Estimates for ideal, clean interfaces

{"formula": "I-42d CdSnAs2(100) on I4/mcm TlInTe2(211)", "xc": "ML-estimated r2SCAN+rVV10", "work of separation [J/m²]": 0.5}
{"formula": "film of cubic LaNi2(111) on trigonal Pr2O2S(0001)", "xc": "ML-estimated r2SCAN+rVV10", "remark": "this method failed a lab check: work of separation", "work of separation [J/m²]": 1.24}